At the ML-r²SCAN+U level, Pd₃Cu₄MnMg₁₂O₂₀ [R3m] shows an electron effective mass m* of 2.12 mₑ.
According to ML-r²SCAN+rVV10, SrBaSeO [R3m] has an electron effective mass m* of 0.49 mₑ.
At the ML-DFT (r2SCAN) level, ScBi₂Se₄Br [P4/mmm] shows an electron effective mass m* of 0.244 mₑ.
According to ML-DFT (r2SCAN), CrCoRbSe₃ [P2₁/m] has an electron effective mass m* of 3.4 mₑ.
At the ML-r²SCAN+U level, Ga₃In₁₅Tl₂O₃₅ [P1̄] shows an electron effective mass m* of 0.63 mₑ.
At the ML-DFT (r2SCAN) level, VInCa₂O₆ [P2₁/c] shows an electron effective mass m* of 2.15 mₑ.
At the ML-DFT (r2SCAN) level, LiBC₄O₈ [Cmcm] shows an electron effective mass m* of 5.5 mₑ.
According to ML-DFT (r2SCAN), VNbO₅ [I4̄] has an electron effective mass m* of 0.94 mₑ.